## IrPd6In (space group #65)
ML-r²SCAN results
plasma frequency: 3.76 eV

## HoNiSn (space group #62)
ML-r²SCAN results
plasma frequency: 3.58 eV

## Ba2PdCu (space group #194)
ML-r²SCAN results
plasma frequency: 3.01 eV

## Al3NbN (space group Pmn21)
ML-r²SCAN results
plasma frequency: 3.74 eV

## YPt4PdMg2 (space group #166)
ML-r²SCAN results
plasma frequency: 3.98 eV

## Pt2Bi (space group #63)
ML-r²SCAN results
plasma frequency: 4.18 eV

## LaRuCu (space group #74)
ML-r²SCAN results
plasma frequency: 3.63 eV

## La3Y3Si10Bi2As2 (space group #65)
ML-r²SCAN+rVV10 results
plasma frequency: 3.55 eV